Learned estimates of DFT results for known or invented materials.

compound, symmetry, system, functional, remark, result
Na6(VO4)2·H2O, C2/c, "(110) surface plane, from the bulk band edges", ML-r2SCAN, -, ionization energy 6.34 eV
CsYSe2, R-3m, -, ML-GW (G0W0@r2SCAN), -, estimated band gap 3.41 eV
Bi5NS4, I4/m, -, ML-r2SCAN, -, plasma energy in r2SCAN 4.47 eV
Sc2RhSb, C2/m, "point defect V_{Sc} (q = 0), Sc-rich chemical potentials", ML-r2SCAN, -, formation energy 2.26 eV
Cs2AcF5, I23, -, ML-r2SCAN, -, mean electron effective mass 0.51 m_e
TiSe2/ML BiOI, -, -, ML-r2SCAN+rVV10, -, unrelaxed work of separation 0.24 J/m²
Ge2SiSe4, P2_1/c, temperature: 300, ML-r2SCAN+rVV10, -, mean lattice thermal conductivity with one isotope of each element at 300 K by the Boltzmann equation in r2SCAN 0.81 W/(m K)
In0.5Ga0.5As0.9375P0.0625/Ge heterostructure on a (110) GaAs substrate, -, -, ML-HSE06+SOC, this method failed a lab check, electron barrier from the first layer into the second 0.21 eV